Estimated by a model fitted to DFT

| Crystal | Method | Remark | Work of separation [J/m²] |
|---|---|---|---|
| ZrN (100)/Ti2GaC (10-10) stack | ML-predicted r2SCAN+rVV10 | - | 1.4 |
| Zr (0001)/YMg (100) stack | ML-predicted r2SCAN+rVV10 | - | 2.5 |
| R3m BaTiO3(11-20) on I-42d ZnSnP2(110) | ML-predicted r2SCAN+rVV10 | - | 1.2 |
| Ba3SnO (110)/ZrCoBi (110) stack | ML-predicted r2SCAN+rVV10 | this method failed a lab check: work of separation | 1 |
| Sc (0001)/YB2 (10−11) interface | ML-predicted r2SCAN+rVV10 | this method has passed no lab check, and failed one on pairs that react | 2.7 |
| P42/mbc PdSe(001) on I4/mmm SnF4(001) | ML-predicted r2SCAN+rVV10 | - | 0.3 |
| GaP (100)/YScO3 (100) stack | ML-predicted r2SCAN+rVV10 | - | 1.1 |
| F-43m ScPtSb(110) on Fm-3m RbI(110) | ML-predicted r2SCAN+rVV10 | - | 0.5 |
| P213 CoSi(100) on Immm Na2PtO2(001) | ML-predicted r2SCAN+rVV10 | this method failed a lab check: work of separation | 0.8 |
| V5Si3 (110)/YNi2 (111) stack | ML-predicted r2SCAN+rVV10 | - | 3.6 |
| Fd-3m Bi2Ru2O7(110) on R-3m CdCN2(01-12) | ML-predicted r2SCAN+rVV10 | this method failed a lab check: work of separation | 1.3 |
| Fm-3m Pt(111) on P-3m1 PtSe2(0001) | ML-predicted r2SCAN+rVV10 | - | 1.6 |
| CdBr2 (0001)/HgF2 (111) stack | ML-predicted r2SCAN+rVV10 | - | 0.4 |
| NaAlF4 (010)/rhombohedral LaAlO3 (01-12) stack | ML-predicted r2SCAN+rVV10 | - | 0.9 |
| I4/mmm VNi3(001) on Fm-3m Rb2O(111) | ML-predicted r2SCAN+rVV10 | this method failed a lab check: work of separation | 0.6 |
| FeRh (110)/Sn (100) stack | ML-predicted r2SCAN+rVV10 | - | 2.5 |